# Properties predicted by machine learning for possibly hypothetical materials (not calculations)

[ML-r²SCAN] TiGaSi10Mo6 (C2): Drude plasma energy ħΩ_p = 2.45 eV
[ML-r²SCAN] ThCo2Sn2 (P4/nmm): Drude plasma energy ħΩ_p = 2.54 eV
[ML-r²SCAN] Ca8NbVSi2 (P4/mmm): Drude plasma energy ħΩ_p = 1.78 eV
[ML-r²SCAN] Mg2Zr12Sc4TiCr2 (C2): Drude plasma energy ħΩ_p = 1.62 eV
[ML-r²SCAN] Ca2AgZn6 (Fm-3m): Drude plasma energy ħΩ_p = 5.84 eV
[ML-r²SCAN] RhBi2 (Immm): Drude plasma energy ħΩ_p = 3.94 eV
[ML-r²SCAN] La4RhZnGe4 (C2/m): Drude plasma energy ħΩ_p = 1.82 eV
[ML-r²SCAN] Y3La4Sn7 (C2/m): Drude plasma energy ħΩ_p = 1.81 eV
[ML-r2SCAN, from the Fermi surface] Zr3Ti2Ga3 (P63/mcm): directionally averaged Drude plasma energy = 1.92 eV
[ML-r²SCAN] NiPbGe (Cmcm): Drude plasma energy ħΩ_p = 5.08 eV
[ML-r²SCAN] AgSn2 (P42/mmc): Drude plasma energy ħΩ_p = 7.54 eV
[ML-r²SCAN] Ta2GaIrRu2 (P4mm): Drude plasma energy ħΩ_p = 2.73 eV
[ML-r²SCAN] Si6NiSn (Cmmm): Drude plasma energy ħΩ_p = 3.35 eV
[ML-r²SCAN] Sr5Cu36Sn8Pd (P-3m1): Drude plasma energy ħΩ_p = 3.70 eV
[ML-r²SCAN] Ba4AuIn (C2/c): Drude plasma energy ħΩ_p = 1.67 eV
[ML-r²SCAN] Sc6Ti2AsSe3 (C2/m): Drude plasma energy ħΩ_p = 1.64 eV
[ML-r²SCAN] Y4Be9Bi2P12 (Amm2): Drude plasma energy ħΩ_p = 2.01 eV
[ML-r²SCAN] TiV2InC2 (P-4m2): Drude plasma energy ħΩ_p = 3.13 eV
[ML-r²SCAN] BaRhIn (P4/nmm): Drude plasma energy ħΩ_p = 1.74 eV
[ML-r²SCAN] Zr5Ag3Sb4As (P63/mcm): Drude plasma energy ħΩ_p = 2.16 eV
[ML-r²SCAN] Zr3Ni4 (Immm): Drude plasma energy ħΩ_p = 3.56 eV
[ML-r²SCAN] Nd2Mg2NbNi4C3 (P4mm): Drude plasma energy ħΩ_p = 3.08 eV
[ML-r²SCAN] YCoAl5 (Amm2): Drude plasma energy ħΩ_p = 3.86 eV
[ML-r²SCAN] La11Hf3Ga3Fe24Pt (I-4m2): Drude plasma energy ħΩ_p = 1.50 eV
[ML-r²SCAN] Hf5Ni2Ga (I4/mcm): Drude plasma energy ħΩ_p = 2.32 eV
[ML-r²SCAN] Y3Zn8Sn9 (P4/mbm): Drude plasma energy ħΩ_p = 3.72 eV
[ML-r²SCAN] Y4Ga3Sn (Imm2): Drude plasma energy ħΩ_p = 2.73 eV
[ML-r²SCAN] LaHfPd6 (P4/mmm): Drude plasma energy ħΩ_p = 3.76 eV
[ML-r²SCAN] Bi3ScO7 (C2221): Drude plasma energy ħΩ_p = 1.29 eV
[ML-r²SCAN] Y2SiC (P63/mmc): Drude plasma energy ħΩ_p = 3.77 eV
[ML-r2SCAN+rVV10] TaK2VSe8 (R3m): Drude plasma energy ħΩ_p = 0.97 eV
[ML-r²SCAN] YScPt4In2 (P-6m2): Drude plasma energy ħΩ_p = 4.66 eV